Surrogate-model predictions

Crystal; Method; Remark; Work of separation per unit area [J/m²]
SiO₂(110) (I4̄2d) with a C(100) (Fd3̄m) overlayer; estimated r2SCAN+rVV10; -; 3.22
Al₂O₃(0001) (R3̄c) with a Nd₂O₂Se(0001) (P3̄m1) overlayer; estimated r2SCAN+rVV10; -; 1.82
Co₂Al₉(101) (P2₁/c) with a V₃B₂(100) (P4/mbm) overlayer; estimated r2SCAN+rVV10; -; 4.22
I-42m V3S(110) on I-42m Ag2BaGeS4(001); estimated r2SCAN+rVV10; this method failed a lab check: work of separation; 1.45
FePt(100) (P4/mmm) with a V₂AlC(101̄0) (P6₃/mmc) overlayer; estimated r2SCAN+rVV10; -; 3.25
P63/mmc Hf(10-10) on Fm-3m YSe(100); estimated r2SCAN+rVV10; -; 1.82
RbH(100) (Fm3̄m) with a Bi₂OS₂(001) (P4/nmm) overlayer; estimated r2SCAN+rVV10; -; 0.24
InGaN₂(010) (Pmc2₁) [wurtzite (10-10)] with a Ba₃P₁₄(010) (P2₁/c) overlayer; estimated r2SCAN+rVV10; -; 1.15